| formula | space group | case | functional | result |
|---|---|---|---|---|
| Sr2Rh2Sn(001) surface | P4/mbm, No. 127 | - | an ML model of the study of adsorption in HSE06 (starting from r²SCAN's structures) | hybrid-DFT (HSE06) adsorption energy for *H -0.50 eV |
| MgIn2GeN4 | Pmn21 | (010) surface | an ML model of the study of adsorption in HSE06+D4 (starting from r²SCAN+rVV10's structures) | ΔE_ads of O (HSE06-D4) 2.06 eV |
| Y2Zn5Al3 | P-3 | (10-10) surface | ML-DFT (r2SCAN) | r²SCAN adsorption energy of H -0.61 eV |
| NbVC2(10-14) surface | R-3m, No. 166 | - | an ML model of the study of adsorption in HSE06 (starting from r²SCAN's structures) | HSE06 adsorption energy of OH -0.21 eV |